Machine-learning estimates, not calculations

monoclinic HfO2, iron-cadmium pair (Fe_Hf–Cd_Hf) by ML-estimated hybrid DFT (HSE06) (remark: shallow levels aren't counted) -> charge-state transition level (+/0) referenced to the VBM 0.58 eV
InGaZnO4 (space group P2/m, #10), scandium-barium pair (Sc_Zn–Ba_In), an ordered alloy by ML-predicted hybrid DFT (HSE06) -> pairing energy (neutral pair from neutral constituents, energy cost of separating the pair) 2.62 eV
wurtzite GaN (space group P63mc, #186), gallium divacancy (V_Ga–V_Ga) by estimated hybrid DFT (HSE06) (remark: shallow levels aren't counted) -> charge-state transition level (2+/+) referenced to the VBM 0.35 eV
alpha-quartz SiO2, carbon-beryllium pair (C_O–Be_Si) by surrogate hybrid DFT (HSE06) -> pairing energy ((Be_Si-C_O)^• from Be_Si′ + C_O^••, energy cost of separating the pair) 6.59 eV
3C-SiC (space group F-43m), O on C's site next to S on C's site by ML-predicted hybrid DFT (HSE06) (remark: shallow levels aren't counted) -> charge-state transition level (2+/+) referenced to the VBM 2.18 eV
diamond cubic Si (space group Fd-3m), interstitial Co next to interstitial Cr by surrogate hybrid DFT (HSE06) -> pairing energy ((Co_i-Cr_i)^× from Co_i^× + Cr_i^×, energy cost of separating the pair) 0.58 eV
bixbyite In2O3 (space group Ia-3, #206), nitrogen-potassium pair (N_i–K_i) by ML-hybrid DFT (HSE06) -> pairing energy ((K_i-N_i)^× from K_i^• + N_i′, energy cost of separating the pair) 0.89 eV
wurtzite AlN, manganese-hafnium pair (Mn_Al–Hf_Al) by surrogate hybrid DFT (HSE06) (remark: shallow levels aren't counted) -> charge-state transition level (0/−) referenced to the VBM 5.14 eV
θ-Al2O3 (space group C2/m, #12), diffusion of the Na_Al-V_Al complex, -5 charge state by ML-hybrid DFT (HSE06) -> migration barrier 2.7 eV
monoclinic ZrO2 (space group P21/c), Cu on Zr's site next to Nb on Zr's site by surrogate hybrid DFT (HSE06) -> pairing energy ((Cu_Zr-Nb_Zr)′′ from Cu_Zr′′′ + Nb_Zr^•, energy cost of separating the pair) 0.91 eV
cubic Y2O3 (space group Ia-3, #206), nitrogen-lithium pair (N_O–Li_Y) by ML-predicted hybrid DFT (HSE06) -> pairing energy ((Li_Y-N_O)^• from Li_Y′ + N_O^••, energy cost of separating the pair) 3.41 eV
HfZrO4 (space group Pc), Ta migration by the interstitial mechanism, ordered ferroelectric, charge +3 by estimated DFT (r2SCAN) -> migration barrier 2.23 eV
TiO2 (space group I41/amd), I migration by the interstitial mechanism, anatase, charge +1 by ML-predicted DFT (r2SCAN) -> migration barrier 1.06 eV
β-Si3N4 (space group P63/m), Ag on Si's site next to O on N's site by surrogate hybrid DFT (HSE06) (remark: shallow levels aren't counted) -> charge-state transition level (+/0) under the CBM 5.49 eV
zincblende BAs (space group F-43m, #216), diffusion of the Li_B-V_B complex, +1 charge state by ML-DFT (r2SCAN) -> migration barrier 3.11 eV
diamond-cubic Ge (space group Fd-3m, #227), diffusion of the Hf_Ge-V_Ge complex, -2 charge state by ML-DFT (r2SCAN) -> migration barrier 1.68 eV